Rough figures, taken from calculations and perturbed at random

Formula & Case & Functional & Remark & Result \\
\hline
monoclinic HfO2 & substitutional Ta on the Hf site immediately neighbouring an extra N atom between lattice sites & approximate HSE06 & Ta_Hf–N_i can rearrange into a lower defect; N_i can rearrange into a lower defect & binding energy (positive if they attract) (Ta_Hf(+1) + N_i(-1) → Ta_Hf–N_i(0)) 0.44 eV \\
sapphire (Al2O3) & Ca replacing an Al atom next to a missing Al atom & approximate HSE06 & Ca_Al–v_Al(+3) can rearrange into a lower defect; the host may rearrange around Ca_Al–v_Al(+3); Ca_Al–v_Al(+2) can rearrange into a lower defect; the host may rearrange around Ca_Al–v_Al(+2); Ca_Al–v_Al can rearrange into a lower defect & energy of the +3/+2 transition above the valence band top 0.53 eV \\